Machine-learning estimates, not calculations

At the ML-estimated r2SCAN+rVV10 level, ZrO2 (210) [Pca21] covered by Cr2AlC (0001) [P63/mmc] (remark: this method failed a lab check: work of separation) shows a work of interfacial separation of 1.85 J/m2.